Estimated by a model fitted to DFT

At the estimated HSE06 level, a nearest-neighbor pair of substitutional S on the C sublattice and S substituting for C in 3C-SiC shows a pair binding energy (S_C(+2) + S_C(+2) → S_C–S_C(+4)) of -1.85 eV.